CdAlScO4 [I-4]
functional: ML-DFT-r2SCAN
effective hole mass along the crystallographic c axis: 5.9 m0

Ag2HgSiTe4 [I-42m]
functional: ML-r²SCAN+rVV10
effective hole mass along the crystallographic c axis: 0.53 m0

CsTmMnSe3 [Cmcm]
functional: ML-r²SCAN+rVV10
effective hole mass along the crystallographic c axis: 3.7 m0

Na2Mg3Br8 [R-3m]
functional: ML-DFT-r2SCAN
effective hole mass along the crystallographic c axis: 3.6 m0

YGaO3 [Pnma]
functional: ML-DFT-r2SCAN
effective hole mass along the crystallographic c axis: 3.5 m0

KNaMg2SbP [P-1]
functional: ML-r²SCAN+rVV10
effective hole mass along the crystallographic c axis: 2.85 m0

VMnF6 [R-3]
functional: ML-r²SCAN+U
effective hole mass along the crystallographic c axis: 4.9 m0

Ba9Sr3Sb8 [I41]
functional: ML-r²SCAN+rVV10
effective hole mass along the crystallographic c axis: 0.53 m0

Pr2GeO4Te [P21/c]
functional: ML-DFT-r2SCAN
effective hole mass along the crystallographic c axis: 1.25 m0

NiCTeO6 [P-31c]
functional: ML-DFT-r2SCAN
effective hole mass along the crystallographic c axis: 5.2 m0

MgBeO2 [Pmn21]
functional: ML-DFT-r2SCAN
effective hole mass along the crystallographic c axis: 2.39 m0

Sr2CaMg3F12 [R-3m]
functional: ML-DFT-r2SCAN
effective hole mass along the crystallographic c axis: 10.7 m0

Nb2O(AsO4)2 [Cmce]
functional: ML-DFT-r2SCAN
effective hole mass along the crystallographic c axis: 4.4 m0

NaPbF3 [R3c]
functional: ML-DFT-r2SCAN
effective hole mass along the crystallographic c axis: 5.5 m0

Rb3KMo2O8 [P-3m1]
functional: ML-DFT-r2SCAN
effective hole mass along the crystallographic c axis: 8.1 m0

SnSi2S6 [Pbca]
functional: ML-DFT-r2SCAN
effective hole mass along the crystallographic c axis: 3.3 m0